| crystal | symmetry | functional | remark | result |
|---|---|---|---|---|
| Ti2SrO5 | P-1 | ML-r2SCANh | without LO-TO splitting | highest-frequency Γ mode without LO–TO splitting 867 cm⁻¹ |
| GaSc4O | Cmcm | ML-DFT (r2SCAN) | - | ωp 2.18 eV |
| melt-quenched amorphous GeTeSe (atomic ratio Ge:Te:Se = 43:20:37) | - | ML-hybrid DFT (HSE06) | a learned potential made the glass | estimated E_gap (excl. tail states) 1.61 eV |
| B6As(10-11) (R-3m)/LaYO3(100) (Pnma) stack | - | ML-r2SCAN+rVV10 | this method failed a lab check | work per unit area to separate the interface into two free surfaces 2.10 J/m2 |